Surrogate-model predictions

ML-predicted HSE06 predicts that interstitial F beside interstitial Cr in MgO (Fm-3m) (remark: shallow levels aren't counted) has a +2/+1 level relative to the VBM of 2.26 eV.
surrogate HSE06 predicts that S on N's site next to interstitial O in wurtzite GaN (P63mc) has a binding energy of the pair in charge state +1 of -0.02 eV.
ML-predicted HSE06 gives the N_Ge-O_Ge complex in diamond-cubic Ge (Fd-3m) a binding energy in the neutral charge state of 2.18 eV.
estimated r2SCAN gives As(i), q = -1 in BeO (P63mc) (wurtzite) a hopping barrier for long-range diffusion of 1.23 eV.